Formula	Theory	Remark	Result
PbZrO₃/Ba₀.₅Pb₀.₅HfO₃ heterojunction, strained to LaScO₃ (001)	an ML model of a dielectric-dependent hybrid with spin–orbit coupling	this method failed a lab check	conduction band lineup (Ba₀.₅Pb₀.₅HfO₃ measured from PbZrO₃) 0.37 eV
PbHfO3/CaSnO3 on PbHfO3(001)	an ML model of a dielectric-dependent hybrid with spin–orbit coupling	this method failed a lab check	conduction band lineup (CaSnO₃ measured from PbHfO₃) -0.60 eV
YSc0.75In0.25O3/La0.5Y0.5LuO3 on Ca0.5Pb0.5Zr0.5Hf0.5O3(001)	an ML model of a dielectric-dependent hybrid with spin–orbit coupling	this method failed a lab check	conduction band lineup (La₀.₅Y₀.₅LuO₃ measured from YSc₀.₇₅In₀.₂₅O₃) 0.42 eV
Ca0.5Pb0.5Zr0.5Ge0.5O3/NaSbO3 on LaAl0.75Ga0.25O3(001)	an ML model of a dielectric-dependent hybrid with spin–orbit coupling	this method failed a lab check	conduction band lineup (NaSbO₃ measured from Ca₀.₅Pb₀.₅Zr₀.₅Ge₀.₅O₃) -2.50 eV